# Neural-network predictions for possibly hypothetical materials (not first-principles results)

With ML-DFT (r2SCAN), we obtain for the (100) surface of NaMgVO4 (space group Pnma) an azimuthally averaged tensile surface stress of -1.1 N/m.
With ML-DFT (r2SCAN), we obtain for a (110)-oriented NbNa₃O₄ surface (space group I4̄3m) an azimuthally averaged tensile surface stress of 0.0 N/m.